| Crystal | Symmetry | Method | Estimated E_gap [eV] |
|---|---|---|---|
| BeZnH11C12Cl3O4 | C2/c | ML-HSE06 | 4.6 |
| SrFe5OsO11 | P-1 | ML-HSE06 | 2.0 |
| Ca2HIO6 | Cm | ML-HSE06 | 4.3 |
| Cu2Sc2O5 | P2_1/m | ML-HSE06 | 3.2 |
| Fr2NiBr5 | P4/mmm | ML-HSE06 | 1.0 |
| C39H31NO4S | P1 | ML-HSE06 | 3.3 |
| BaNiSi4O10 | P4/ncc | ML-HSE06 | 5.1 |
| Nb2O5 | P6_3/mmc | ML-HSE06 | 3.4 |
| InS | P-6m2 | ML-HSE06 | 1.6 |
| N2TeO6 | P42/mnm | ML-HSE06 | 2.7 |
| CsScH2As2O8 | C2/c | ML-HSE06 | 6.1 |
| GeBPSe | P2_1 | ML-HSE06 | 1.3 |
| CuPtGe2O7 | C2/m | ML-HSE06 | 3.3 |
| Cs7Au5O2 | Immm | ML-HSE06 | 1.7 |
| ClH3At | Pnma | ML-HSE06 | 3.7 |
| NpIn2SnCl4F5 | P3m1 | ML-HSE06 | 3.2 |
| In4Bi2Te3Se15 | P21/m | ML-HSE06 | 1.2 |
| Cd5MnBr12 | C2/m | ML-HSE06 | 3.7 |
| NbAlO4 | I41/amd | an ML model of an optimally tuned hybrid with spin-orbit coupling | 5.0 |
| AlGa3Ni3Rh2O12 | P4_2/nmc | ML-HSE06 | 3.1 |
| NbBIrPtS5 | C2/m | ML-HSE06 | 0.2 |
| Sr2Ag2Al | Fdd2 | ML-HSE06 | 0.0 |
| MgY2GeN4 | Pmn21 | ML-HSE06 | 2.9 |
| RuTaO5 | Cc | ML-HSE06 | 1.8 |
| Na2MgCl4 | I-4 | ML-HSE06 | 6.3 |
| Fr2Mg2S3 | C2/m | ML-HSE06 | 3.2 |
| In7Nb3O18 | P1 | ML-HSE06 | 3.8 |
| SrCaCd2H8 | I-4m2 | ML-HSE06 | 3.7 |
| Ca8Y7Sc8AlSe32 | Cm | ML-HSEsol | 2.1 |
| FeCo6Rh2 | C2/m | ML-HSE06 | 0.0 |
| NbPdNiSb | F-43m | ML-HSE06 | 0.0 |
| Sc2NiIn | Fm-3m | ML-HSE06 | 0.0 |